Crystal & Space group & System & Method & Remark & Result \\
\hline
Pm-3m CsBr(110) on P42/mnm SnO2(110) & - & - & ML-r2SCAN+rVV10 with HSE06 band edges & - & valence band lineup (CsBr measured from SnO2) 0.63 eV \\
Ga3W/a-HfO2, interfacial oxygen 7 nm⁻² & - & - & ML-DFT-r2SCAN & a learned potential made the glass & unrelaxed W_ad 2.59 J m⁻² \\
Mg1 Ni4 Pd1 & I4/mcm & (114) slab & ML-RPBE & - & surface energy σ 1.42 J m⁻² \\
K impurity in Ni at T = 700 K & - & - & ML-DFT-r2SCAN & - & grain boundary segregation free energy -1.99 eV \\
Ga3 Ge2 O14 Sb1 Sr3 & P321 & - & ML-evGW0 & - & estimated energy gap 6.17 eV \\
melt-quenched amorphous SiAsS (atomic ratio Si:As:S = 24:17:59) & - & - & ML-r2SCAN+rVV10 & a learned potential made the glass & formation energy -0.45 eV/atom \\
Mg2Nb5Cd3O15F5 & P-1 & - & ML-DFT-r2SCAN & - & hole effective mass m_h* 7.1 m₀ \\
Sr2NiRhO6 & I4/m & at 300 K & ML-r2SCAN+U & - & κ_lat without phonon-isotope scattering 2.31 W m⁻¹ K⁻¹ \\